Estimated by a model fitted to DFT

[ML-estimated HSE06] zinc-blende AlAs, Ta occupying one Al site as a nearest neighbour of the Li interstitial: defect-pair binding energy for Ta_Al(+2) + Li_i(+1) → Ta_Al–Li_i(+3) = -0.66 eV
[surrogate HSE06] beta-Ga2O3 (C2/m), complex of an extra Ga atom between lattice sites and one Sn atom in place of a host Ga atom at nearest-neighbour separation: binding energy when E_F lies at the conduction band's bottom = -0.23 eV
[surrogate HSE06] 3C-SiC (F-43m), nearest-neighbour configuration of the Al-on-C substitution and the Cr_C substitutional defect (remark: shallow levels aren't counted): thermodynamic +1/0 level above the valence band = 1.67 eV
[ML-HSE06] diamond-cubic Ge (Fd-3m), Na interstitial beside Bi at a Ge site (remark: shallow levels aren't counted): transition level below conduction band (+2/0) = 0.17 eV
[ML-HSE06] o-HfO2 (Pca21), Fe_Hf substitution next to interstitial fluorine: association energy for Fe_Hf(0) + F_i(-1) → Fe_Hf–F_i(-1) = 0.51 eV
[ML-estimated HSE06] rock-salt MgO, interstitial Co beside Ge on the Mg site: binding energy associated with Ge_Mg(-2) + Co_i(-1) → Ge_Mg–Co_i(-3) = 1.29 eV
[ML-r2SCAN] SrTiO3, Ni(i) in the +2 charge state, tetragonal: activation energy for migration = 1.93 eV
[ML-estimated HSE06] theta-Al2O3, C_i interstitial beside a Ga_Al substitution: binding energy (positive if they attract) (Ga_Al(0) + C_i(+3) → Ga_Al–C_i(+3)) = -0.02 eV
[ML-HSE06] GaN, defect pair of interstitial vanadium and interstitial sodium (remark: shallow levels aren't counted): E_CBM - E(3+/4+) = 2.36 eV
[ML-estimated r2SCAN] SiO2 (P3221), Ge_i(-2), α-quartz: activation energy for migration = 0.98 eV
[ML-predicted HSE06] Hf0.5Zr0.5O2 in hafnia's polar orthorhombic form, with Hf and Zr in alternate (001) planes, nitrogen at an oxygen site paired with an O_i interstitial: energy gain upon N_O(-1) + O_i(0) → N_O–O_i(-1) = 0.73 eV
[ML-estimated HSE06] zinc-blende CdTe, nearest-neighbor pair of O replacing a Te atom and Ge at a Cd site: binding energy (positive if they attract) (Fermi level at the conduction band's bottom) = 0.5 eV